These calculated values have been blurred a little, so none is exact

Within approximate HSE06, the 1NN complex of Be on the Al sublattice with Hf at a site normally held by Al in wurtzite AlN is found to have a binding energy (Fermi level at mid-gap) of 0.53 eV.
Within approximate HSE06, a complex of manganese in place of one gallium atom and a beryllium interstitial in wurtzite GaN (P63mc) is found to have a +3/+2 ionization level above the VBM of 0.3 eV.
S on interstitial sites carrying total charge 0 in SiC (4H) was studied in approximate r2SCAN, where its migration barrier (within the (0 0 1) plane) equals 1.49 eV.
The nearest-neighbour configuration of a single Zr atom replacing Al and a single F atom replacing O in α-Al2O3 was studied in approximate HSE06 (remark: some electrons of F_O–Zr_Al(-3) may be the host's own), where its energy lowering upon pairing, F_O(-1) + Zr_Al(-1) + e⁻ → F_O–Zr_Al(-3) equals 2.7 eV.
A complex of a F_O substitution and substitutional silicon on the hafnium sublattice in monoclinic HfO2 was studied in approximate HSE06, where its fixed-charge binding energy (q = 0) equals 0.5 eV.
A complex of Ti at a site normally held by Hf and an interstitial H atom at nearest-neighbour separation in Hf0.5Zr0.5O2 in hafnia's polar orthorhombic form, with Hf and Zr in alternate (001) planes was studied in approximate HSE06, where its +1/0 ionization level above the VBM equals 3.55 eV.
A complex of a cadmium atom occupying an indium site and the phosphorus vacancy in zinc-blende InP was studied in approximate HSE06, where its binding energy (Fermi level at the conduction band's bottom) equals 0.3 eV.
The V_O-H_i complex in monoclinic ZrO2 was studied in approximate HSE06 (remark: the atom fills the vacancy), where its energy released by the reaction v_O(0) + H_i(+1) → v_O–H_i(+1) equals 2.35 eV.
Within approximate HSE06, the H_i-H_i pair in quartz (SiO2) (P3221) is found to have a neutral-state association energy of 4.61 eV.
The Te_Si-V_Si complex in c-Si was studied in approximate HSE06 (remark: the host may rearrange around v_Si(-2)), where its binding energy with the Fermi level at the conduction band's bottom equals 2.75 eV.
Within approximate HSE06, substitutional N on the O site as a nearest neighbour of the V_In defect in bixbyite In2O3 (Ia-3) is found to have a binding energy with pair and constituents neutral of 3.34 eV.
The C interstitial with charge +4 in rutile GeO2 was studied in approximate r2SCAN, where its migration energy (along [0 0 1]) equals 1.43 eV.
Within approximate HSE06, B substituting for C and Sn substituting for C on neighbouring sites in C (Fd-3m) is found to have a binding energy (positive if they attract) (B_C(-1) + Sn_C(0) + 2 h⁺ → B_C–Sn_C(+1)) of 2.82 eV.
Al on Ga's site next to Fe on Ga's site in β-Ga2O3 was studied in approximate HSE06, where its binding energy for Al_Ga(0) + Fe_Ga(0) → Al_Ga–Fe_Ga(0) equals -0.29 eV.
Within approximate HSE06, N at a site normally held by O with the La-on-Hf substitution as its nearest neighbour in hafnon, HfSiO4 (remark: La_Hf–N_O(+1) has rearranged away from the named sites; the host may rearrange around La_Hf–N_O(+1); the host may rearrange around La_Hf–N_O(+3)) is found to have a transition level above valence band (+3/+1) of 1.34 eV.
Within approximate HSE06, Cu occupying one Zn site with an interstitial H atom as its nearest neighbour in wurtzite ZnO is found to have a complex binding energy with E_F at mid-gap of -0.04 eV.